Estimated by a model fitted to DFT

Calculations on a Zr_Al substitution beside rhenium replacing an aluminum atom in wurtzite AlN with ML-HSE06 yield a binding energy with the Fermi level at the valence band's top of -1.59 eV.

Calculations on the B_Hf substitutional defect directly beside substitutional K on the Hf site in o-HfO2 (Pca21) with estimated HSE06 yield a binding energy of the -4 complex of 0.74 eV.

Calculations on a nearest-neighbor pair of an extra, interstitial nitrogen atom and a Li_i interstitial in wurtzite GaN (P63mc) with surrogate HSE06 yield an equilibrium binding energy at the conduction band's bottom of 1.4 eV.

Calculations on a complex of substitutional Ti on the In sublattice and Zn at an In site in ZB InP with ML-estimated HSE06 yield a neutral-state association energy of 1.33 eV.

With surrogate HSE06, we obtain for a complex of a Mo_In substitution and a Na atom occupying an In site in bixbyite In2O3 a complex binding energy with E_F at the conduction band's bottom of 1.52 eV.

With estimated HSE06, we obtain for Be replacing a C atom next to a Be atom occupying a C site in diamond an energy lowering upon pairing, Be_C(-1) + Be_C(0) → Be_C–Be_C(-1) of 3.39 eV.

With estimated HSE06, we obtain for a vacancy of N next to a vacancy of Si in β-Si3N4 a binding energy (positive if they attract) (v_N(0) + v_Si(-2) → v_N–v_Si(-2)) of 4.39 eV.

With estimated HSE06, we obtain for Si at a site normally held by Al and Se substituting for O on neighbouring sites in α-Al2O3 a binding energy for all-neutral constituents of 0.8 eV.

With ML-estimated HSE06, we obtain for the F_O-Sn_Zr pair in baddeleyite (ZrO2) an association energy for F_O(+1) + Sn_Zr(-2) → F_O–Sn_Zr(-1) of 0.71 eV.

With ML-HSE06, we obtain for Sc occupying one Zr site in the first coordination shell of one Y atom in place of a host Hf atom in Hf0.5Zr0.5O2 in hafnia's polar orthorhombic form, with Hf and Zr in alternate (001) planes a neutral-state association energy of 0.85 eV.

With ML-estimated HSE, we obtain for a vanadium interstitial defect adjacent to an oxygen interstitial defect in Si (elemental silicon) a binding energy (positive if they attract) (O_i(0) + vanadium_i(0) → O_i–vanadium_i(0)) of 0.66 eV.

Calculations on nitrogen replacing an oxygen atom next to substitutional phosphorus on the oxygen sublattice in alpha-quartz SiO2 with ML-estimated HSE06 yield a fixed-charge binding energy for N_O(-1) + P_O(-1) → N_O–P_O(-2) of -0.53 eV.